Surrogate-model predictions

[ML-HSE06] 4H-silicon carbide, defect pair of a substitutional arsenic impurity at the carbon site and hydrogen in an interstitial position: Eb (energy cost of separating the pair) for Fermi energy at mid-gap = 0.37 eV
[ML-HSE06] HfO2 (Pca21), Ag on Hf's site next to La on Hf's site: Eb (energy cost of separating the pair) for Ag_{Hf}⁺ + La_{Hf}⁰ ⇌ (Ag_{Hf}–La_{Hf})⁺ = 0.85 eV